## swedenborgite BaCaFe4O7 [Pna21]
ML-r2SCAN+U results
remark: without LO-TO splitting
highest-frequency Γ mode without LO–TO splitting: 710 cm-1

## 77.3TeO2-18.4Nb2O5-4.3La2O3 glass (mol%)
ML-r2SCAN with HSE06's shift results
remark: a learned potential made the glass; this method failed a lab check
predicted Tauc-plot optical bandgap: 3.66 eV

## MgTi3V2Si2O16 [C2/m]
ML-DFT-r2SCAN results
effective hole mass: 4.1 m0

## BaGe2O4 [R-3], neutral oxygen monovacancy, O-rich
ML-DFT-r2SCAN results
energy of formation: 3.82 eV

## Cs2TlCd2F7 [I4/mmm]
ML-DFT-r2SCAN results
electronic part of the relative permittivity (εel): 2.65

## Hg(IO3)2 [Pca21], (012) surface, from the bulk band edges
ML-DFT-HSE06 results
ionization potential: 7.86 eV

## ZnSc2GaZrN5 [P3m1]
ML-DFT-HSE06 results
predicted energy gap: 2.01 eV

## R-3c Ga2O3(01-12) on Pcca BiGaO3(010)
ML-r2SCAN+rVV10 results
remark: this method failed a lab check
separation work: 0.69 J/m^2

## GaP/In0.25Al0.75P on GaAs(001)
ML-HSE06 + spin-orbit coupling results
remark: this method failed a lab check
ΔEv (first layer relative to the second layer): 0.53 eV

## Fd-3m Pd13Te3(100) on Fm-3m TiC(100)
ML-r2SCAN+rVV10 results
remark: this method failed a lab check
separation work: 2.59 J/m^2

## amorphous Te72Sc28 oxide
ML-DFT-HSE06 results
remark: a learned potential made the glass
predicted electronic gap counting tail states: 3.62 eV

## Na10Te10As4P6O35F10 [P-1]
ML-PBEsol+U results
remark: without LO-TO splitting
highest-frequency Γ mode without LO–TO splitting: 1114 cm-1

## Hf2Sc5Co6As10 [P-6m2]
ML-DFT-r2SCAN results
predicted energy gap: 0.00 eV

## ScNb in contact with ZrO2
ML-DFT-r2SCAN results
remark: a learned potential made the glass
unrelaxed Wad: 4.52 J/m^2

## SiC(110) [F-43m]/orthorhombic CsPbBr3(010) heterojunction
ML-r2SCAN+rVV10 with HSE06 band edges results
ΔEv (film relative to the substrate): -0.84 eV

## LaInO3 [Pnma], cobalt dopant on an indium site
ML-r2SCAN with HSE06 band edges results
remark: further charges may be stable
(+/0) defect level above the top of the valence band: 1.38 eV

## Zr3N2Se2 [P63/mmc]
ML-DFT-r2SCAN results
shear modulus: 57 GPa

## MgSiO3–Ga2AsP interface
ML-r2SCAN with hybrid band edges results
remark: a learned potential made the glass; this method failed a lab check
ΔEc (insulator relative to the semiconductor): 2.48 eV

## C8H16W2O2S2 [P21/c]
ML-r2SCAN+rVV10 results
effective hole mass: 6.5 m0

## In0.1875Al0.8125As0.6875P0.3125/In0.75Ga0.25As0.1875P0.8125 heterojunction, coherently strained to (110)-oriented GaAs
ML-HSE06 + spin-orbit coupling results
remark: this method failed a lab check
ΔEc (second layer relative to the first layer): -0.20 eV

## cubic ScB12(110)/rhombohedral Ga7Te10(01-12) interface
ML-r2SCAN+rVV10 with HSE06 band edges results
remark: this method failed a lab check
Ec − EF at the interface: 0.88 eV

## ordered ScAs0.5P0.5 [P63/mmc], (10-10) face
ML-RPBE results
RPBE-calculated oxygen adsorption energy ΔE_O*: -0.31 eV

## MnFeAlB2 [Amm2], (111) face
ML-DFT-r2SCAN results
surface energy: 2.07 J/m^2

## Al2Co3Si [P-3m1], (01-12) face
ML-DFT-r2SCAN results
work function Φ: 4.85 eV

## Ca2ScIn3 [Cmmm]
ML-DFT-r2SCAN results
Drude plasma frequency: 4.02 eV

## orthorhombic Sr2Ge(100) covered by trigonal MgI2(0001)
ML-r2SCAN+rVV10 results
remark: this method failed a lab check
separation work: 0.27 J/m^2

## ordered Be2Al4.5Ga1.5O11 [C2], (11-2) face
ML-DFT-r2SCAN results
surface energy: 1.85 J/m^2

## Na2CdGeO4 [I-42m]
ML-DFT-r2SCAN results
static dielectric constant ε0: 6.8

## La6Sn5AsSe7 [Cmcm]
ML-r2SCAN+rVV10 results
formation enthalpy: -1.64 eV atom⁻¹

## Mg4NiTe4 [R3m], (11-20) face
ML-r2SCAN+rVV10 results
surface energy: 0.51 J/m^2

## Sb(0001)/LaGaO3(120) (orthorhombic perovskite type)
ML-r2SCAN+rVV10 results
remark: this method failed a lab check
ideal work of separation (W_sep): 0.39 J/m^2

## AlF3 [R-3c], sulfur dopant on a fluorine site, in the growth that favours it most
ML-r2SCAN with HSE06 band edges results
remark: further charges may be stable
formation energy (EF = Eg/2): 3.06 eV